Rough figures, taken from calculations and perturbed at random

* alpha-Al2O3 (space group R-3c), Si on Al's site next to a vacancy of O: approximate hybrid DFT (HSE06) (remark: Si_Al–v_O can rearrange into a lower defect; some electrons of Si_Al(-2) may be the host's own) binding energy Eb (energy cost of separating the pair) for (Si_Al-V_O)^2- formed from Si_Al^2- + V_O^0 2.97 eV
* monoclinic Ga2O3, S_O–H_i: approximate hybrid DFT (HSE06) binding energy Eb (energy cost of separating the pair) for neutral pair from neutral constituents -0.24 eV
* GaN, Li_Ga–Sn_Ga: approximate hybrid DFT (HSE06) binding energy Eb (energy cost of separating the pair) for (Li_Ga-Sn_Ga)^0 formed from Li_Ga^1- + Sn_Ga^1+ 0.41 eV
* zincblende SiC, N_C–V_C: approximate hybrid DFT (HSE06) binding energy Eb (energy cost of separating the pair) for (N_C-V_C)^2+ formed from N_C^1+ + V_C^1+ -0.34 eV
* AlN, S_N–S_N: approximate hybrid DFT (HSE06) binding energy Eb (energy cost of separating the pair) for Fermi level at the valence band maximum -0.33 eV
* m-ZrO2, C_O–V_O: approximate hybrid DFT (HSE06) binding energy Eb (energy cost of separating the pair) for (C_O-V_O)^2- formed from C_O^2- + V_O^0 0.6 eV
* HfO2 (space group Pca21), C_O–Ta_Hf: approximate hybrid DFT (HSE06) (remark: some electrons of C_O–Ta_Hf(-7) may be the host's own; C_O–Ta_Hf(-7) may not be converged; some electrons of Ta_Hf(-5) may be the host's own; Ta_Hf(-5) may not be converged) binding energy Eb (energy cost of separating the pair) for Fermi level at the conduction band minimum -0.87 eV
* Si, Au_Si–Na_i: approximate hybrid DFT (HSE06) binding energy Eb (energy cost of separating the pair) for neutral pair from neutral constituents 1.36 eV
* ordered Hf0.5Zr0.5O2 (space group Pc), Ga_Hf–W_Hf, ordered mixed crystal: approximate hybrid DFT (HSE06) (remark: some electrons of Ga_Hf–W_Hf(-7) may be the host's own; Ga_Hf–W_Hf(-7) may not be converged; the host may rearrange around Ga_Hf–W_Hf(-7); some electrons of Ga_Hf(-3) may be the host's own; the host may rearrange around Ga_Hf(-3); some electrons of W_Hf(-4) may be the host's own; a level of Ga_Hf–W_Hf may be missing) binding energy Eb (energy cost of separating the pair) for (Ga_Hf-W_Hf)^7- formed from Ga_Hf^3- + W_Hf^4- -0.35 eV